Surrogate-model predictions (not calculations).

## Pt2Si (101) covered by Mo (110)
ML-r2SCAN+rVV10 results
equilibrium interface separation deq: 2.10 angstrom

## LaNiZnGa2 [Imm2, no. 44]
ML-DFT (r2SCAN) results
lowest plasmon frequency: 13.4 eV

## cubic HfN (100) on an orthorhombic YF3 (010) substrate
ML-r2SCAN+rVV10 results
interfacial dipole: -0.23 eV

## InGaS2 [P2/m, no. 10]
ML-r2SCAN+rVV10 results
electron density-of-states effective mass: 0.44 mₑ

## In2AlSbSe3 [Cm, no. 8]
ML-r2SCAN+rVV10 results
phonon free energy Fph(1000 K): -454 meV per atom

## chalcopyrite ZnSiSb2
ML-r2SCAN+rVV10 shifted to the HSE06 gap results
ordinary refractive index at 589 nm: 4.81

## InGeNbO6 [P42nm, no. 102]
ML-DFT (r2SCAN) results
maximum squared thickness-shear coupling factor: 2.3 %

## Mg2InGa3Se8 [P21/c, no. 14]
ML-r2SCAN+rVV10 and r2SCAN results
effective mass of the hole polaron: 1.84 mₑ

## CuCaF4 [Cmmm]
ML-r2SCAN shifted to the HSE06 gap results
Abbe's number: 75

## Rb3ZrBi3TeS7 [C2]
ML-r2SCAN+rVV10 shifted to the HSE06 gap results
birefringence at 589 nm: 0.66

## Ti3NiGe [P21/m, no. 11]
ML-DFT (r2SCAN) results
color coordinate L*: 76.9

## Y6Sb2MgSe3 [C2/m, no. 12]
ML-r2SCAN+rVV10 results
spin-orbit-corrected formation energy per atom: -1.49 eV/atom